MgSr11 in Cmmm
functional: ML-r²SCAN
Drude plasma energy ħΩ_p: 2.60 eV

ordered Ga0.75Al0.25Sb in Cm, no. 8, aluminum vacancy
functional: ML-HSE
remark: further charges may be stable
charge-state transition level (0/1-) referenced to the VBM: 0.03 eV

CaBr2O7(010) in Ccce, no. 68
functional: ML-r²SCAN
ionization potential: 8.06 eV

As2O5 in Pnma, C on As's site
functional: ML-r2SCAN+rVV10 with HSE06 band edges
remark: further charges may be stable
charge-state transition level (0/1-) referenced to the VBM: 1.82 eV

NbGa3(001) (I4/mmm) covered by Cu(100) (Fm-3m)
functional: ML-r2SCAN+rVV10
remark: this method failed a lab check
W_sep: 3.23 J m⁻²

GdCs3I6(111) in C2, no. 5
functional: ML-r2SCAN+rVV10
surface energy γ: 0.16 J m⁻²

amorphous Sn39B31Te21Zn9 oxide
functional: ML-r2SCAN+rVV10
remark: a learned potential made the glass
E: 76 GPa

InZn2Sr5 in Pbam, no. 55
functional: ML-r²SCAN
ΔH_f: -0.22 eV/atom